Estimates only: a machine-learned model predicted what each named method would give, and no value below is a calculation or measurement. Some random noise has been added.

Our surrogate HSE06 estimate of the binding energy of the added interstitial for the B_i defect held at a complex of one vacancy and three C on adjoining lattice sites in Ge (remark: all defects neutral) is about 3.7 eV.
Method: surrogate HSE06; property: binding energy (positive if they attract) (between neutral defects); structure: Mo_i-O_i in diamond-cubic Ge (#227); value: 0.30 eV.
The interface segregation energy (lowest-energy interface site minus semiconductor bulk site) that surrogate r2SCAN assigns to SnO$_{2}$ on Si(100) with interstitial F at the interface (remark: an idealized interface; a learned potential made the glass) is about -1.95 eV.
The table lists the surrogate HSE06 binding energy (positive if they attract) (between neutral defects) for the Cᵢ-Sb_O complex in alpha-quartz SiO₂ (P3₂21) as 2.79 eV.
Estimated relaxed separation work (lower of the values for leaving the impurity on the film or on the substrate) for the Rh(001)/PdCoO$_{2}$(01$\bar{1}$2) interface after the addition of 7.0e14 atoms/cm² of O (remark: not checked against measurements) (surrogate r2SCAN): about 1.54 J/m².
[surrogate r2SCAN] The segregation energy (best interface site versus semiconductor bulk, negative values favour pile-up) for substitutional S at the boundary between SiGe(100) and a film of NiGe (remark: an idealized interface) is -2.2 eV.
At the surrogate r2SCAN+rVV10 level, the relaxed separation work (lower of the values for leaving the impurity on the film or on the substrate) for Ni$_{2}$Si(210) covered first with an amount of F equivalent to 1/4 ML and then with CuZn(110) (remark: this method has passed no lab check, and failed one on pairs that react) is 1.8 J/m².
The surrogate HSE06 value of the binding energy (positive if they attract) (between neutral defects) for Sn on Ge's site next to interstitial Co in zinc-blende SiGe (F-43m, an ordered alloy) is 0.0 eV.
The surrogate HSE06 value of the binding energy (isolated defects minus complex) for neutral pair from neutral constituents for the complex formed by substitutional N on the O site and an O interstitial in α-tin(II) oxide is -0.4 eV.
The short answer is that the surrogate r2SCAN dopant segregation energy (best interface site relative to the semiconductor interior, negative if the interface is preferred) for a single Ag interstitial at the interface between Ta$_{2}$Si and Si(100) (remark: an idealized interface) is -1.37 eV.
Result for Pt(111)/Al$_{2}$SiO$_{5}$(101) with F at 13.3 atoms per nm² between film and substrate (remark: not checked against measurements), surrogate r2SCAN level, film-substrate work of separation (including relaxation, with the impurity remaining on the surface where it is more stable): 0.7 J/m².
